Rough figures, taken from calculations and perturbed at random

Q: What does approximate HSE06 give for the In_Ga-F_i complex in hexagonal GaN (remark: In_Ga–F_i(+1) is lower with its parts further apart; In_Ga–F_i can rearrange into a lower defect; the host may rearrange around In_Ga–F_i(+1); F_i can rearrange into a lower defect)?
A: The pair binding energy at total charge +1 is -0.17 eV.

Q: What does approximate HSE06 give for a complex of a Si_Hf substitution and a vacant zirconium site in Hf0.5Zr0.5O2 in hafnia's polar orthorhombic form, with Hf and Zr in alternate (001) planes (remark: the host may rearrange around Si_Hf–v_Zr(-1); Si_Hf–v_Zr(-4) may not be converged; Si_Hf–v_Zr can rearrange into a lower defect)?
A: The location of ε(-1/-4) above the valence band edge is 1.73 eV.

Q: What does approximate HSE06 give for the 1NN complex of C substituting for O with one Y atom in place of a host Hf atom in monoclinic HfO2?
A: The 0/-2 transition level relative to the CBM (downward) is 2.3 eV.

Q: What does approximate HSE06 give for P on the C site next to a C interstitial in cubic diamond (C) (remark: P_C–C_i(+1) is lower with its parts further apart; the host may rearrange around P_C–C_i(-1))?
A: The transition level above valence band (+1/-1) is 2.12 eV.